These calculated values have been blurred a little, so none is exact

With approximate HSE06, we obtain for a strontium atom occupying a hafnium lattice site paired with an oxygen-site vacancy in monoclinic hafnium dioxide (remark: at or just beyond a band edge in HSE06) a trap depth E_c − E_t (2-/3-) of -0.48 eV.